{"compound": "TiV26Sn6Bi2Sb(01-12) surface", "space_group": "P3, no. 143", "method": "ML-RPBE", "DFT-RPBE CH3 adsorption energy [eV]": -0.1}
{"compound": "La3AlVS7", "space_group": "P63", "system": "(10-10) surface", "method": "ML-RPBE", "RPBE adsorption energy of H [eV]": 0.3}
{"compound": "Mo3B(110) surface", "space_group": "I-4, no. 82", "method": "ML-r2SCAN", "r²SCAN adsorption energy of H [eV]": -1.0}
{"compound": "Y2Fe3Ni(01-12) surface", "space_group": "R3, no. 146", "method": "an ML model of the study of adsorption in HSE06 (starting from r²SCAN's structures)", "HSE06-calculated nitrogen adsorption energy ΔE_N [eV]": -2.2}
{"compound": "Sc3Mg2W6Al4C6", "space_group": "P-3c1", "system": "(0001) surface", "method": "an ML model of the study of adsorption in HSE06+D4 (starting from r²SCAN's structures)", "E_ads(H) from HSE06+D4 [eV]": -0.5}
{"compound": "YZnAg(130) surface", "space_group": "Cmcm, no. 63", "method": "ML-BEEF-vdW, on RPBE's structures", "adsorption energy ΔE_N calculated with the BEEF-vdW functional [eV]": -1.4}
{"compound": "MgAl3O(100) surface", "space_group": "P2_1/m, no. 11", "method": "ML-RPBE", "DFT-RPBE CH3 adsorption energy [eV]": 0.6}
{"compound": "Ta4Rh3(110) surface", "space_group": "I-43d, no. 220", "method": "ML-r2SCAN", "r²SCAN adsorption energy of CO [eV]": -2.7}